According to ML-HSE06 + SOC, the Hg0.125Zn0.875Se0.625Te0.375/MgS0.1875Se0.75Te0.0625 heterojunction grown on GaAs0.5625Sb0.4375(001) (remark: this method failed a lab check) has a valence band offset Ev(first layer) − Ev(second layer) of 1.16 eV. According to ML-HSE06 + SOC, the GaAs0.1875Sb0.8125/In0.75Al0.25Sb heterojunction grown on InP(110) (remark: this method failed a lab check) has a valence band offset Ev(first layer) − Ev(second layer) of -0.32 eV. At the ML-HSE06 + SOC level, Ge/Si0.96875Sn0.03125 on Si(001) (remark: this method failed a lab check) shows a valence band offset Ev(first layer) − Ev(second layer) of 0.93 eV. At the ML-HSE06 + SOC level, the Ge/In0.375Ga0.625As heterojunction grown on InP(001) (remark: this method failed a lab check) shows a valence band offset Ev(first layer) − Ev(second layer) of 0.60 eV. According to ML-HSE06 + SOC, the Zn0.375Cd0.625Se/InP0.875Sb0.125 heterojunction grown on In0.375Al0.625As(001) (remark: this method failed a lab check) has a valence band offset Ev(first layer) − Ev(second layer) of -0.72 eV. According to ML-HSE06 + SOC, the Al0.125Ga0.875As0.625Sb0.375/In0.5625Al0.4375As0.4375P0.5625 heterojunction grown on In0.5625Al0.4375P(001) (remark: this method failed a lab check) has a valence band offset Ev(first layer) − Ev(second layer) of 0.85 eV. According to ML-HSE06 + SOC, the In0.5Ga0.5As/In0.375Al0.25Ga0.375As heterojunction grown on InP(110) (remark: this method failed a lab check) has a valence band offset Ev(first layer) − Ev(second layer) of 0.10 eV. At the ML-HSE06 + SOC level, the AlAs0.625Sb0.375/Al0.375Ga0.625Sb heterojunction grown on InP(001) (remark: this method failed a lab check) shows a valence band offset Ev(first layer) − Ev(second layer) of -0.83 eV. According to ML-HSE06 + SOC, GaAs0.25P0.75/GaP on GaAs(001) (remark: this method failed a lab check) has a valence band offset Ev(first layer) − Ev(second layer) of 0.08 eV. According to ML-HSE06 + SOC, the GaAs/Zn0.5625Cd0.4375S heterojunction grown on GaAs(110) (remark: this method failed a lab check) has a valence band offset Ev(first layer) − Ev(second layer) of 1.51 eV. At the ML-HSE06 + SOC level, the Al0.375Ga0.625As0.875P0.125/AlAs0.75P0.25 heterojunction grown on In0.375Ga0.625As(110) (remark: this method failed a lab check) shows a valence band offset Ev(first layer) − Ev(second layer) of 0.39 eV. According to ML-HSE06 + SOC, In0.4375Ga0.5625P/GaP0.625Sb0.375 on InP(001) (remark: this method failed a lab check) has a valence band offset Ev(first layer) − Ev(second layer) of -0.51 eV.